Read every value below as a machine-learned estimate of what the stated method would give, not as a calculation or measurement. Some random noise has been added.

Method: surrogate HSE06; property: defect-defect binding energy; structure: a pair of adjacent defects in SnO2 comprising Pd substituting for Sn and the O vacancy (remark: all defects neutral); value: 2.2 eV.
Within surrogate HSE06, the binding energy (neutral pair relative to its separate neutral parts, positive if bound) for one Pt atom in place of a host In atom paired with the Zr_i defect at nearest-neighbour distance in zinc-blende InP comes to about 2.11 eV.
With surrogate HSE06, the binding energy (neutral pair relative to its separate neutral parts, positive if bound) for Y substituting for Ce as a nearest neighbour of a single Au interstitial in CeO2 is 0.43 eV.
In surrogate HSE06, the neutral-pair binding energy associated with a pair of adjacent defects in InP comprising the Sb_In substitutional defect and the In vacancy is 2.2 eV.
For the defect binding energy (pair and separate parts all uncharged, positive means bound) of a single Ag interstitial directly beside one Se atom in place of a host O atom in orthorhombic Si2N2O, surrogate HSE06 yields 0.0 eV.
Within surrogate HSE06, the pair binding energy (energy of the isolated neutral defects minus that of the neutral pair) for the nearest-neighbour pair of Sb at a site normally held by S and a vacancy left by a missing S atom in WS2 (P63/mmc) comes to 0.56 eV.
The entry for an interstitial Na atom and Na at an interstitial site on neighbouring sites in In0.5Ga0.5As, with In and Ga in alternate (001) planes (the real alloy is mostly random) records the surrogate HSE06 neutral-pair binding energy as about 1.1 eV.
